Surrogate-model predictions for possibly hypothetical materials.

ML-r2SCAN meta-GGA run on Pt (space group Fm-3m), dilute Ag solute finished: solution energy E_sol (elemental solute reference) = 0.06 eV
ML-r2SCAN meta-GGA run on amorphous H61B9N17Si13 at 2.170 g/cm³ (remark: a learned potential made the glass) finished: static dielectric constant = 6.47
ML-r2SCAN meta-GGA run on RbTaO3 (space group Amm2, No. 38) finished: optical dielectric constant = 4.50
ML-r2SCAN meta-GGA run on Sr4Ca2Ge6As9N3 (space group P-1), (011) surface, from the bulk band edges finished: IP = 4.09 eV
ML-r2SCAN+rVV10 run on C8H10Li2O10 (space group I4/mcm, No. 140) finished: formation energy per atom = -0.94 eV atom⁻¹
ML-r2SCAN+rVV10 run on CsTbMnS3 (space group Cmcm, No. 63), (011) slab finished: surface energy per unit area = 0.58 J m-2
ML-r2SCAN+U run on Ti2O(BO3) (space group Pmc2_1, No. 26) finished: effective hole mass = 8.1 mₑ
ML-r2SCAN meta-GGA run on Rh4PdPt3 (space group C2/m, No. 12) finished: unscreened plasma frequency = 6.40 eV